Surrogate-model predictions for known or invented materials (not first-principles results).

When bilayer PdS2 is calculated with ML-r²SCAN+rVV10 (remark: this method failed a lab check), the work of adhesion (Wad) is 0.400 J m-2.

When tetragonal ZrZn₂Ge (P4/mmm) is calculated with ML-DFT (r2SCAN), the plasma energy is 5.98 eV.

We ran ML-r²SCAN+rVV10 on a (110)-oriented monoclinic CsAsS₂ surface (P2₁/c) (from the bulk band edges) and found that its VBM depth below vacuum is 4.47 eV.

We ran ML-r²SCAN+rVV10 on amorphous Si60Al31Ca9 oxide (remark: a learned potential made the glass) and found that its elastic modulus is 77 GPa.

When a (100)-oriented monoclinic SrYAgO₃ surface (P2₁/m) is calculated with ML-DFT (r2SCAN), the surface energy γ is 0.75 J m-2.

We ran ML-r²SCAN+rVV10 with HSE06 band edges on Fm-3m Au(111) on P63mc GaN(0001)A, fit 2 (remark: this method failed a lab check) and found that its n-type Schottky barrier height is 1.00 eV.

We ran ML-r²SCAN with HSE06 band edges on a vacant S site in monoclinic BiCuS₂ (P2₁/c) (remark: further charges may be stable) and found that its E(-1/0) - E_VBM is 1.04 eV.

When trigonal Hf₄OGe₂N (P3̄m1) is calculated with ML-DFT (r2SCAN), the bulk modulus is 174 GPa.

We ran ML-DFT (r2SCAN) on a neutral vacant S site in rhombohedral Y₃ScAs₂Au₆S₁₂ (R3c) (S-rich) and found that its formation energy is 1.44 eV.

When a neutral As vacancy in Al8As7P (F-43m) (As-rich) is calculated with ML-DFT (r2SCAN), the formation energy is 4.51 eV.

We ran ML-r²SCAN+rVV10 with HSE06 band edges on the tetragonal SmSF(001)/tetragonal silver indium telluride (001) heterojunction (remark: 4f levels left out) and found that its valence band offset ΔEv (positive if lower in AgInTe₂) is -1.59 eV.

We ran ML-r²SCAN+rVV10 with HSE06 band edges on the monoclinic strontium metaniobate (010)/trigonal MgAl₂C₂(101̄1) heterojunction and found that its valence band offset ΔEv (positive if lower in MgAl₂C₂) is -3.81 eV.

We ran ML-DFT (r2SCAN) on orthorhombic Mo₂NiAl₃ (Pmmm) and found that its modulus of rigidity is 103 GPa.

We ran ML-DD-RSH-CAM on Cu on Na's site in NaCuPtO4 (Imma) (remark: further charges may be stable) and found that its E(-1/0) - E_VBM is 2.97 eV.

We ran ML-hybrid DFT (HSE06) on a (010)-oriented orthorhombic KTlRe₂O₈ surface (Pmn2₁) (from the bulk band edges) and found that its VBM depth below vacuum is 7.95 eV.

We ran ML-r²SCAN+rVV10 on orthorhombic Mg₆ZnAlSbTe₇ (Pmn2₁) and found that its bulk modulus is 41.8 GPa.

We ran ML-DFT (r2SCAN) on monoclinic LiZn₂AlS₄ (Pc) and found that its estimated band gap is 3.68 eV.

We ran ML-r²SCAN+U on NaMnVO4 (P42/mnm) and found that its effective hole mass is 8.9 m_e.

When tetragonal Ag₃ScIn₂Te₆ (I4̄2d) is calculated with ML-r²SCAN+rVV10, the electron effective mass m* is 0.235 m_e.

When cubic TaNiSi (F4̄3m) is calculated with ML-DFT (r2SCAN), the plasma energy is 3.95 eV.

We ran ML-DFT (r2SCAN) on C15 NpNi₂ and found that its bulk modulus is 135 GPa.

When N on S's site in In2S3 (I41/amd) (in the growth that favours it most) is calculated with ML-r²SCAN with HSE06 band edges (remark: further charges may be stable), the defect formation energy at mid-gap is 2.74 eV.

We ran ML-DFT (r2SCAN) on a (103)-oriented tetragonal MnCu₄ surface (I4/m) and found that its workfunction is 4.31 eV.

We ran ML-DFT (r2SCAN) on trigonal Rb₂GeF₆ (P3̄m1) and found that its static k value is 5.77.

When a (112̄0)-oriented trigonal Cd₂MgTe₂Se surface (P3m1) is calculated with ML-r²SCAN+rVV10, the VBM depth below vacuum is 5.77 eV.

When Cr on Al's site in Bi3Al5O12 (Ia-3d) is calculated with ML-r²SCAN with HSE06 band edges (remark: further charges may be stable), the E(0/+1) - E_VBM is 2.46 eV.

We ran ML-DFT (r2SCAN) on trigonal Na₉H₁₂Ir₂Rh (P3) and found that its modulus of rigidity is 15.9 GPa.

We ran ML-hybrid DFT (HSE06) on substitutional vanadium on the Ti site in tetragonal Ba₂CaTi₂O₇ (P4̄2₁m) (remark: further charges may be stable) and found that its E(0/+1) - E_VBM is 2.79 eV.

We ran ML-DFT (r2SCAN) on cubic Mo₄Hf₂O (Fd3̄m) and found that its plasma energy is 3.74 eV.

We ran ML-DFT (r2SCAN) on trigonal BaCaTaO₆ (P3̄1c) (remark: without LO-TO splitting) and found that its top zone-centre optical mode is 795 cm-1.

When monoclinic Ge₃W₈Se₂₄ (C2) is calculated with ML-r²SCAN and r²SCAN+rVV10, the optical dielectric constant is 10.3.

When the interface of β-Ga₁.₇₅In₀.₂₅O₃ with β-In₀.₅Al₁.₅O₃ on β-Al₀.₅In₀.₂₅Ga₁.₂₅O₃(010) is calculated with an ML model of a dielectric-dependent hybrid with spin–orbit coupling (remark: this method failed a lab check), the conduction band offset ΔEc (positive if lower in β-In₀.₂₅Ga₁.₇₅O₃) is 1.05 eV.